The numbers that follow are not calculations or measurements: all are machine-learned estimates of what the specified method would give. Some random noise has been added.

For C substituting for Si at the interface of HfIr3 (relaxed from COD 1522740) on Si(111) (remark: an idealized interface), the segregation energy (minimum dopant energy over interface sites minus its energy within the semiconductor) expected from estimated r2SCAN is -0.4 eV.
For the amorphous Hf0.5Zr0.5O1.45N0.36/Si(001) interface with a substitutional P atom (remark: an idealized interface; a learned potential made the glass), the segregation energy per dopant atom at the estimated r2SCAN level of theory is -1.0 eV.
Turning to a single Zr interstitial located at the SiGe(001)/amorphous Al0.6Hf0.4O1.7 boundary (remark: an idealized interface; a learned potential made the glass), the estimated r2SCAN interface segregation energy amounts to -4.4 eV.
The estimated r2SCAN functional places the dopant segregation energy (best interface site relative to the semiconductor interior, negative if the interface is preferred) for an extra Ru atom between lattice sites placed at the NbAl3 (D022)-on-Si(001) interface (remark: an idealized interface) at about -3.00 eV.
Within the estimated r2SCAN approximation, the segregation energy (best interface site versus semiconductor bulk, negative values favour pile-up) for the Te_Ge substitutional defect at the Ge(001) face beneath a layer of amorphous La0.6Al0.4O1.5 (remark: an idealized interface; a learned potential made the glass) takes the value -1.3 eV.
The predicted minimum segregation energy (interface minus semiconductor interior, at the most favourable site) for an extra Cr atom between lattice sites at the interface of Si(111) with an overlayer of ScNi2Ga (relaxed from COD 1523490) (remark: an idealized interface), using estimated r2SCAN, is about -2.0 eV.
For an extra Ag atom between lattice sites at the interface of amorphous HfO2 on Ge(001) (remark: an idealized interface; a learned potential made the glass), the segregation energy (energy change on moving the dopant from inside the semiconductor to its most stable interface site) expected from estimated r2SCAN is -1.5 eV.
The table lists the estimated r2SCAN interfacial dopant segregation energy for substitutional Sb on the Si site sitting between the Sn (white tin) film and the Si(111) surface (remark: an idealized interface) as -1.4 eV.
Estimated r2SCAN puts the segregation energy (energy change on moving the dopant from inside the semiconductor to its most stable interface site) for one Hf atom in an interstitial position at the Si(111) face beneath a layer of WGe2 (remark: an idealized interface) at about -2.02 eV.
Note that the estimated r2SCAN dopant segregation energy (best interface site relative to the semiconductor interior, negative if the interface is preferred) for the Nb interstitial at the interface between TaPt2 (relaxed from COD 1523693) and Si(001) (remark: an idealized interface) is -1.75 eV.
If estimated r2SCAN is used for interstitial N at an interface site in the ScPt3 (relaxed from COD 1523300)/Si(001) stack (remark: an idealized interface), the resulting solute segregation energy (energy with the dopant at its preferred interface site less that with it in the semiconductor) is about -1.8 eV.
The short answer is that the estimated r2SCAN interfacial dopant segregation energy for the Cr interstitial at an interface site in the Ca/Si(001) stack (remark: an idealized interface) is -1.9 eV.
